Throughout this document, values are a machine-learned model's estimates of what the named functional would produce, not calculations or measurements. Some random noise has been added.

With estimated r2SCAN, the interfacial work of separation for Ga(010) on Nb2O5(111) (B-type pentoxide structure) with 7.9 C atoms per square nanometre trapped beneath the film (remark: not checked against measurements) is about 0.6 J/m2.
As for the Au(001)/rutile-type IrO2(110) interface after the addition of B at a dose of 1.0e15 cm^-2 (remark: not checked against measurements), the film-substrate work of separation (including relaxation, with the impurity remaining on the surface where it is more stable) with estimated r2SCAN comes out at 1.6 J/m².
System: one Hf atom in an interstitial position held at a complex of one vacancy and one B on adjoining lattice sites in Ge (Fd-3m) (remark: all defects neutral); functional: estimated HSE06; interstitial-to-cluster binding energy: 4.6 eV.
Using estimated r2SCAN, we find that the film-substrate work of separation (including relaxation, with the impurity remaining on the surface where it is more stable) for Pd(111) deposited over 7.0e14 F atoms per square centimetre on ZnO(10-10) (wurtzite structure) (remark: not checked against measurements) is 0.8 J/m².
According to estimated r2SCAN, the interfacial segregation energy (energy at the preferred interface site, taking the semiconductor interior as zero) for an interstitial Ti atom at the junction of Rh2Si and Si(111) (remark: an idealized interface) equals -2.6 eV.
According to estimated r2SCAN+rVV10, the relaxed separation work for a film of Ag(001) on Ta-ended Ta2B(001) (CuAl2 structure) with 3.0 B atoms per square nanometre at the interface (remark: this method has passed no lab check, and failed one on pairs that react) equals 3.19 J/m².
The entry for a single Zn interstitial at the boundary between Si(111) and a film of CaGe2 (remark: an idealized interface) records the estimated r2SCAN segregation energy per atom (most stable interface position minus a position inside the semiconductor) as -0.66 eV.
The short answer is that the estimated r2SCAN segregation energy (negative when the best interface site is more stable than a site inside the semiconductor) for interstitial Al at the boundary between Ge(001) and a film of CaGe (remark: an idealized interface) is about -1.3 eV.
For the 1NN complex of a single Sr atom replacing W with one Zn atom in an interstitial position in bulk 2H-WS2 (remark: all defects neutral), we find the estimated HSE06 defect-pair binding energy to be 2.20 eV.
